Estimated by a model fitted to DFT

The Cl-on-C substitution paired with Nb substituting for C at nearest-neighbour distance in 4H-SiC was studied in surrogate HSE06 (remark: shallow levels aren't counted), where its +1/0 thermodynamic level below the CBM equals 0.83 eV.

Within estimated HSE06, the V_Al-C_i complex in α-Al2O3 (remark: shallow levels aren't counted) is found to have a charge transition level (-3/-5) below the conduction band minimum of 1.51 eV.

A complex of a Cl interstitial and an extra, interstitial Cr atom in diamond cubic Si was studied in ML-predicted HSE06 (remark: shallow levels aren't counted), where its +1/0 thermodynamic level below the CBM equals 0.15 eV.

Within surrogate HSE06, the Cu_Ga-Zn_Ga complex in wurtzite GaN (remark: shallow levels aren't counted) is found to have a E_C − ε(-1/-2) of 2.05 eV.

Within surrogate HSE06, the nearest-neighbour pair of one H atom in an interstitial position and Cd at a site normally held by Hf in HfZrO4 (Pc) (an ordered alloy) (remark: shallow levels aren't counted) is found to have a +2/+1 level below the conduction band minimum of 5.2 eV.

Within ML-estimated HSE06, one Mo atom in place of a host Zr atom and an extra H atom between lattice sites on neighbouring sites in monoclinic ZrO2 (remark: shallow levels aren't counted) is found to have a ε(+1/-1) measured down from the conduction band edge of 1.26 eV.

Within ML-predicted HSE06, interstitial Cr paired with a F atom at an interstitial site in monoclinic HfO2 (P21/c) (remark: shallow levels aren't counted) is found to have a charge transition level (-1/-2) below the conduction band minimum of 0.59 eV.